Machine-learning estimates for known or invented materials

At the ML-r2SCAN level, cubic La3Pt4Ni4 in I-43m shows a formation energy from the elements of -0.74 eV per atom. According to ML-r2SCAN+rVV10, the Zn–Hg exchange defect in cubic HgZn7Te8 in F-43m (charge: 0) has a defect formation energy E_form of a closely spaced antisite pair of -0.09 eV.